Estimates, from a fitted model

Columns: ML-estimated band gap E_g [eV]; ML-estimated Young's modulus [GPa]
Si₃O₅ (space group P6₃/mcm): 7.02 82
NNaSr: 1.24 75
K₂Fe₃HgGe₃Se₁₁: 1.50 32.4
SmAlS₃: 2.76 101
K₂Hg₀.₆F₀.₄Si₂: 1.19 35.8
Li₂In₁.₉Sm₀.₁SiSe₆: 2.57 40.6
H₆PtBr₆O₂₀: 2.65 30.8
Cs2RuBr6: 1.46 14.7
Cu₀.₂Ni₀.₈O: 2.51 202
GdTiNbO₆: 3.77 172
Sn₀.₉₇Ta₀.₀₃O₂: 3.92 261
Nd₄Ge₃Se₆O₆: 2.41 80
BaScAgS₃: 2.24 83
KErSe₀.₂S₁.₈: 3.69 74
Rb2ZnSnS4: 3.01 30.1
BeCu₂SnS₃.₂Te₀.₈: 1.58 81
B₂PCoO₆: 4.04 157
AgZnInS₃: 2.25 56
Cs5Y3Bi2Se10: 1.47 47.4
InAl₀.₂Lu₀.₈B₂O₆: 5.30 189
K₅Sn₂ClI₁₂: 1.47 12.5
NiBr₀.₈Cl₁.₂: 3.02 32.5
LiGaZn₁.₉₅Pd₀.₀₅O₄: 3.52 118
Zn₂NCl₀.₈₅Br₀.₁₅: 3.20 83
CdPdSe₃O₁₁: 2.36 45.6
LaMg₃InS₆: 2.78 79
Ba₂As₁.₆P₀.₄Se₅: 1.58 38.0
Ca2MoZnO6: 2.73 157
Bi4Sb2Pb4S13: 1.08 47.8
Ca₂Te₀.₉₄F₀.₀₆ (space group Pn3̄m): 1.40 54
Sr5Sb3O: 1.19 68
Cu1.7Ag0.3ZnSnSe4: 1.00 63